Learned estimates of DFT results for possibly hypothetical materials (not first-principles results).

[ML-r2SCAN with HSE06 band edges] SrWO4 in P4/nbm, N on O's site (remark: further charges may be stable): acceptor level (0/1−) above Ev = 2.47 eV
[ML-r2SCAN with HSE06 band edges] monoclinic SbBeGaSe3 in Cm, missing Se atom (v_Se) (remark: further charges may be stable): acceptor level (0/1−) above Ev = 0.89 eV